Estimated by a model fitted to DFT

compound & functional & remark & work of separation [J/m^2] \\
\hline
Ca(001) on top of MoB(112) (α-MoB type) & estimated r2SCAN+rVV10 & this method has passed no lab check, and failed one on pairs that react & 2.41 \\
tetragonal MoO$_2$(100)/3C-Ag(110) interface & estimated r2SCAN+rVV10 & - & 0.87 \\
antifluorite Ir$_2$P(100)/hexagonal Zr$_5$Si$_3$(10$\bar{1}$0) interface & estimated r2SCAN+rVV10 & - & 6.01 \\
hexagonal NiAs(10$\bar{1}$0)/C49 ZrSi$_2$(021) interface & estimated r2SCAN+rVV10 & - & 1.86 \\
CsCl-type YAg(110)/rutile-type CoF$_2$(100) interface & estimated r2SCAN+rVV10 & this method failed a lab check: work of separation & 2.16 \\
monoclinic LuTaO$_4$(010)/trigonal Te(10$\bar{1}$0) interface & estimated r2SCAN+rVV10 & - & 0.24 \\
R-3m Pt2Te3(0001) on Pnma Sr3SiO(100) & estimated r2SCAN+rVV10 & this method failed a lab check: work of separation & 0.91 \\
tetragonal Ti$_5$Te$_4$(110)/CsCl-type HoMg(100) interface & estimated r2SCAN+rVV10 & - & 1.72 \\
hexagonal La(0001)/C11b TaNi$_2$(112) interface & estimated r2SCAN+rVV10 & - & 3.61 \\
Cd(0001) on top of SrSnO$_3$(001) (orthorhombic perovskite type) & estimated r2SCAN+rVV10 & this method failed a lab check: a work of adhesion's change between two substrates & 0.91 \\
fcc Cu(111)/tetragonal Pr$_2$O$_2$Te(101) interface & estimated r2SCAN+rVV10 & this method failed a lab check: work of separation & 0.93 \\
tetragonal Mo$_2$N(001)/tetragonal ZnGa$_2$Te$_4$(100) interface & estimated r2SCAN+rVV10 & this method failed a lab check: work of separation & 1.58 \\